Estimated by a model fitted to DFT

When orthorhombic PdF4(110) on a tetragonal La2Pd2O5(100) substrate is calculated with estimated r2SCAN+rVV10, the work of separation is 2.9 J/m2.
When cubic SrTl(111) on a rhombohedral MoS2(0001) substrate is calculated with estimated r2SCAN+rVV10 (remark: this method failed a lab check: work of separation), the work of separation is 1.1 J/m2.